Approximate values from a learned model (not calculations).

We ran ML-r2SCAN with HSE06 band edges on a tungsten-on-oxygen substitution (W$_{O}$) in monoclinic magnesium molybdate (space group C2/m) (in the growth regime where the defect forms most readily) (remark: further charges may be stable) and found that its defect formation energy E^f for a mid-gap Fermi level is 4.75 eV.
When interstitial phosphorus (P$_{i}$) in HP-vanadyl diphosphate (in the growth regime where the defect forms most readily) is calculated with ML-r2SCAN with HSE06 band edges (remark: further charges may be stable), the defect formation energy E^f for a mid-gap Fermi level is 3.29 eV.